Formula, Symmetry, Functional, Result
Mn2LaCaB3Sb3, P4mm, ML-DFT-r2SCAN, interband part of Im ε(ω) at a photon energy of 5 eV 9.1
Sn2In2MgSe8, P-3m1, ML-r2SCAN+rVV10, volume per atom 27.1 Å^3/atom
AgCu2F7, P-1, ML-r2SCAN+U, second-order elastic constant C33 87 GPa
RbKSO4, C2, ML-DFT-r2SCAN, electron DOS mass mde 0.53 mₑ